Machine-learning estimates for real and hypothetical materials:

When C2H6O6Zn (P21/c, monoclinic) is calculated with ML-DFT-HSE06, the predicted energy gap is 6.69 eV.